{"compound": "Bi2Cs4O5", "space_group": "Cmcm, no. 63", "method": "ML-DFT-HSE06", "predicted band gap [eV]": 3.60}
{"compound": "Mg2SiGeN4", "space_group": "Pmn2_1, no. 31", "method": "ML-DD-RSH-CAM with spin-orbit coupling", "predicted band gap [eV]": 4.93}
{"compound": "Rb2Ni2SeS2", "space_group": "Fmmm", "method": "ML-G0W0 with spin-orbit coupling", "predicted band gap [eV]": 1.82}
{"compound": "Fe3Mn3O8F4", "space_group": "Pm, no. 6", "method": "ML-DFT-HSE06", "predicted band gap [eV]": 1.93}